Estimates for ideal, clean interfaces

P-6m2 WN(10-12) on Fd-3m Si(110) by ML-predicted r2SCAN+rVV10 (remark: this method failed a lab check: work of separation) => ideal work of separation 3.59 J/m2
In(101) on ZnWO4(010) (wolframite structure) by ML-predicted r2SCAN+rVV10 (remark: this method failed a lab check: a work of adhesion's change between two substrates) => ideal work of separation 0.48 J/m2
I4/mcm Mo2B(211) on I4/mmm Ba3In2O6(001) by ML-predicted r2SCAN+rVV10 (remark: this method failed a lab check: work of separation) => ideal work of separation 1.66 J/m2
film of Sc(0001) on Ta-ended ε-TaN-structured TaN(0001) by ML-predicted r2SCAN+rVV10 (remark: this method has passed no lab check, and failed one on pairs that react) => ideal work of separation 4.28 J/m2
Fe$_2$B(001)/GeSb$_2$Te$_4$(0001) stack by ML-predicted r2SCAN+rVV10 (remark: this method failed a lab check: work of separation) => ideal work of separation 2.03 J/m2
Mo(110)/B$_2$O$_3$(01$\bar{1}$1) stack by ML-predicted r2SCAN+rVV10 (remark: this method failed a lab check: work of separation) => ideal work of separation 0.77 J/m2
Ag$_5$SbS$_4$(110)/SrZn$_2$As$_2$(0001) stack by ML-predicted r2SCAN+rVV10 => ideal work of separation 0.58 J/m2
Cu(111)/MgBe$_2$N$_2$(0001) stack by ML-predicted r2SCAN+rVV10 (remark: this method failed a lab check: work of separation) => ideal work of separation 1.12 J/m2